Machine-learning estimates, not calculations

{"compound": "Si2N2O(110) with a CoSn2(100) overlayer", "method": "surrogate r2SCAN+rVV10", "remark": "this method failed a lab check: work of separation", "work of separation [J/m²]": 1.2}
{"compound": "P42/mnm V8N(100) on Fd-3m C(110)", "method": "surrogate r2SCAN+rVV10", "remark": "this method failed a lab check: work of separation", "work of separation [J/m²]": 6.4}
{"compound": "GaAs(110) with a Sr3Sn2O7(100) overlayer", "method": "surrogate r2SCAN+rVV10", "work of separation [J/m²]": 0.6}
{"compound": "InAs(110) with a GaP(110) overlayer", "method": "surrogate r2SCAN+rVV10", "work of separation [J/m²]": 0.8}
{"compound": "TaNi3(010) with a V3Sb(100) overlayer", "method": "surrogate r2SCAN+rVV10", "work of separation [J/m²]": 4.5}
{"compound": "InSb(100) with a Ba2SnO4(001) overlayer", "method": "surrogate r2SCAN+rVV10", "work of separation [J/m²]": 0.6}
{"compound": "LaCuO3(10-14) with a RuO2(100) overlayer", "method": "surrogate r2SCAN+rVV10", "work of separation [J/m²]": 2.5}
{"compound": "Pnma SrH2(001) on Ima2 Sr2In2O5(100)", "method": "surrogate r2SCAN+rVV10", "work of separation [J/m²]": 2.1}